Machine-learning estimates, not calculations

At the ML-r²SCAN level, Pt_i migration in ordered zinc-blende In0.5Ga0.5As (P-4m2) (q = 0) shows a migration barrier of 0.4 eV. At the ML-estimated HSE06 level, Bi migration by the interstitial mechanism in AlN (P63mc) (wurtzite, charge +3) shows a migration barrier of 1.92 eV.